Surrogate-model predictions

{"compound": "monoclinic CoGe (001)/cubic NaCl (100)", "method": "surrogate r²SCAN+rVV10", "remark": "this method failed a lab check: work of separation", "work of interfacial separation [J/m^2]": 0.9}
{"compound": "CsCl-type TbZn (110)/cubic Ho₂O₃ (110)", "method": "surrogate r²SCAN+rVV10", "remark": "this method failed a lab check: work of separation", "work of interfacial separation [J/m^2]": 2.1}